Learned estimates of DFT results (not calculations):

We ran ML-r2SCAN on the AlGaN2(0001)/YGa interface and found that its interface energy is 0.62 J/m².

When the diamond(110)/Cr3Si interface is calculated with ML-r2SCAN, the interface energy is 4.38 J/m².

When the β-Ga2O3(-201)/IrGa interface is calculated with ML-r2SCAN, the interface energy is 1.01 J/m².

When ZrZn2 on AlSb(110) is calculated with ML-r2SCAN, the interface energy is 0.63 J/m².

We ran ML-r2SCAN on NbSi2 on CdS(10-10) and found that its interface energy is 1.43 J/m².

We ran ML-r2SCAN on TaRh3 on SiGe(001) and found that its interface energy is -0.25 J/m².

We ran ML-r2SCAN on the AlGaN2(000-1)/Nb3Pt interface and found that its interface energy is 0.78 J/m².

When PtTe2 on AlP(001) is calculated with ML-r2SCAN, the interface energy is 0.71 J/m².

We ran ML-r2SCAN on the β-Ga2O3(100)/FeAl interface and found that its interface energy is -2.15 J/m².

We ran ML-r2SCAN on TaIr3 on Ga2AsSb(110) and found that its interface energy is 1.15 J/m².

We ran ML-r2SCAN on the Si(001)/Mo3P interface and found that its interface energy is 1.18 J/m².

We ran ML-r2SCAN on Cu on β-Ga2O3(010) and found that its interface energy is 2.09 J/m².

We ran ML-r2SCAN on the AlGaN2(0001)/ZrGe interface and found that its interface energy is 1.04 J/m².

When Ga on 4H-SiC(000-1) is calculated with ML-r2SCAN, the interface energy is 1.41 J/m².

When the GaP(001)/SrSi interface is calculated with ML-r2SCAN, the interface energy is -0.34 J/m².

When the ZnS(110)/Ti3SiC2 interface is calculated with ML-r2SCAN, the interface energy is -1.43 J/m².